Formula	Space group	Functional	Effective hole mass [m₀]
Sr4Zn3Si3O13	I4/mmm	ML-r²SCAN	1.9
Cs<sub>3</sub>AlAgAsS<sub>6</sub>	P2<sub>1</sub>2<sub>1</sub>2<sub>1</sub>	ML-r²SCAN+rVV10	6
CuAlZrSe<sub>4</sub>	Imma	ML-r²SCAN	0.6
Rb<sub>2</sub>OsBrCl<sub>5</sub>	I4mm	ML-r²SCAN+rVV10	2.7